{"compound": "Zr4AuAlN2", "space_group": "P-6m2", "method": "ML-r2SCAN meta-GGA", "predicted bandgap energy [eV]": 0.00}
{"compound": "amorphous AlPrO3 on 4H-SiC", "method": "ML-r2SCAN with hybrid band edges", "remark": "a learned potential made the glass; this method failed a lab check; 4f levels left out", "conduction-edge offset (AlPrO3 relative to 4H-SiC) [eV]": 0.72}
{"compound": "a-Ga0.43Sr0.37Ti0.2O1.271N0.096", "method": "ML-r2SCAN meta-GGA", "remark": "a learned potential made the glass", "form. energy [eV per atom]": -2.68}
{"compound": "Zn3InS3", "space_group": "P6322", "system": "S hopping between interstitial positions, path: the easiest", "method": "ML-HSE06 on a learned potential's paths", "migration barrier [eV]": 0.87}
{"compound": "P63/mmc WS2(0001) grown on Fd-3m C(111)", "method": "ML-r2SCAN+rVV10 with HSE06 band edges", "band offset VBM(WS2) − VBM(C) [eV]": 1.21}
{"compound": "TlTa gate electrode on a-HfO2", "method": "ML-r2SCAN meta-GGA", "remark": "a learned potential made the glass; this method failed a lab check", "effective metal work function [eV]": 3.96}
{"compound": "Ac2P3N7", "space_group": "C2/c", "method": "ML-r2SCAN meta-GGA", "average electron effective mass [mₑ]": 1.06}
{"compound": "CaLa7Co2Au6", "space_group": "R3m", "system": "(11-20) surface plane", "method": "ML-r2SCAN meta-GGA", "work function [eV]": 2.91}